Values estimated by a neural network for possibly hypothetical materials (not simulated directly):

With ML-r2SCAN shifted to the HSE06 gap with spin–orbit coupling, we obtain for Lu<sub>2</sub>Rb<sub>3</sub>ScTe<sub>6</sub> (C2/m, #12) a long-wavelength Δn of 0.188.

With ML-r2SCAN shifted to the HSE06 gap with spin–orbit coupling, we obtain for Y4O3(BO3)2 (P21/c) a long-wavelength Δn of 0.027.

Calculations on O<sub>12</sub>Ta<sub>3</sub>Te<sub>2</sub>Tl (P-3m1, #164) with ML-r2SCAN shifted to the HSE06 gap yield a long-wavelength Δn of 0.112.

Calculations on Ag<sub>8</sub>F<sub>32</sub>HfMgPb<sub>3</sub>Zn<sub>3</sub> (Pmmm, #47) with ML-r2SCAN shifted to the HSE06 gap yield a long-wavelength Δn of 0.031.

With ML-r2SCAN+rVV10 shifted to the HSE06 gap, we obtain for C<sub>8</sub>H<sub>13</sub>CuN<sub>5</sub>O<sub>7</sub> (P-1, #2) a long-wavelength Δn of 0.29.

Calculations on Bi<sub>6</sub>La<sub>2</sub>O<sub>21</sub>Se<sub>6</sub>Si<sub>3</sub> (P-1, #2) with ML-r2SCAN shifted to the HSE06 gap with spin–orbit coupling yield a long-wavelength Δn of 0.154.

Calculations on AcCl<sub>2</sub>F (R3m, #160) with ML-r2SCAN+rVV10 shifted to the HSE06 gap yield a long-wavelength Δn of 0.0233.

Calculations on Cl<sub>6</sub>CsLiZr (P-31c, #163) with ML-r2SCAN+rVV10 shifted to the HSE06 gap yield a long-wavelength Δn of 0.0044.

With ML-r2SCAN shifted to the HSE06 gap, we obtain for Ag<sub>7</sub>ClI<sub>2</sub>MgN<sub>2</sub> (I-4, #82) a long-wavelength Δn of 0.037.

Calculations on BaO<sub>8</sub>Rb<sub>3</sub>V<sub>2</sub> (C2/m, #12) with ML-r2SCAN shifted to the HSE06 gap yield a long-wavelength Δn of 0.194.

Calculations on Ba<sub>3</sub>Br<sub>2</sub>O<sub>2</sub> (C2/m, #12) with ML-r2SCAN shifted to the HSE06 gap with spin–orbit coupling yield a long-wavelength Δn of 0.036.

With ML-r2SCAN+U shifted to the HSE06 gap, we obtain for As<sub>2</sub>Cs<sub>2</sub>O<sub>9</sub>Sc<sub>2</sub> (Pnma, #62) a long-wavelength Δn of 0.033.